Machine-learning estimates, not calculations

ML-HSE06 run on wurtzite GaN, K_Ga-Mn_Ga pair finished: binding energy in the neutral charge state = 1.32 eV